Estimates, from a fitted model

For each compound: ML-estimated thermal conductivity [W/(m K)]; ML-estimated bulk modulus [GPa]; ML-estimated energy of formation [eV/atom]; ML-estimated shear modulus G [GPa]
Ba2BeP2 is 1.44, 43.0, -1.03, 24.5
Tb4(GeO4)3 is 3.70, 125, -3.07, 53
K10Tl3Ga5Se14 is 0.64, 20.0, -1.08, 9.5
BrH3I3Na is 0.68, 9.8, -0.54, 4.04
GaBrO is 4.62, 28.9, -1.71, 18.5
HgAl2O4 is 4.59, 178, -2.58, 62
Zn3Se4 is 2.25, 48.5, -0.67, 23.5
K2TiTeO6 (R3) is 3.20, 98, -2.20, 59
FePtN (F-43m) is 29.7, 238, -0.04, 82
Si3As4 is 9.1, 52, -0.12, 32.0
TlCl3 is 0.77, 12.9, -0.82, 6.1
K2NiSb2 (Cmcm) is 1.32, 22.1, -0.43, 11.0
DyNiAs is 8.3, 104, -1.09, 55
Mn3P2S6 is 3.47, 42.0, -0.69, 21.4
NbPbO2 is 16.4, 114, -2.01, 39.3
RbTmHgTe3 is 0.55, 22.7, -1.06, 12.8
CuAsTe2 is 2.02, 44.7, -0.08, 21.8
NaGd(WO4)2 is 2.93, 107, -2.68, 39.3
KZnBi is 2.11, 26.3, -0.36, 14.9
Hg0.93Be0.07Te is 0.93, 43.7, -0.17, 14.9
MgSnP2 is 7.8, 63, -0.42, 28.4
FePt2S4 is 6.2, 87, -0.46, 38.6
CdCuO2 is 6.2, 123, -1.02, 44.5
Sb3Ru is 4.72, 103, -0.23, 58
BeSiAs2 is 63, 87, -0.29, 60
Ba2Ca(FeO3)2 is 2.94, 108, -2.56, 50.1
GdPd9Ge4 is 11.1, 149, -0.65, 38.8
Cs2Na3Br5 is 0.80, 16.5, -1.97, 8.8
CsAg5S3 (P4_2/mnm) is 0.231, 40.3, -0.39, 13.3
CuBiTe2 (I-42d) is 1.15, 40.1, -0.19, 15.9
As2Ti2S7 is 1.53, 24.0, -0.83, 16.7
Ce3Sc2Tl9S12 is 0.73, 37.2, -1.30, 19.8